Estimates from a network trained on simulations for known or invented materials (not first-principles results).

Calculations on orthorhombic Al3Pd2Mg (space group Immm, no. 71) with ML-DFT-r2SCAN yield a minimum Drude plasma frequency over polarization directions of 3.96 eV.
Calculations on orthorhombic FePt2MgCa (space group Imm2, no. 44) with ML-DFT-r2SCAN (remark: probably metallic, and in good metals electrons carry most of the heat) yield a κ_L,min of 0.642 W m⁻¹ K⁻¹.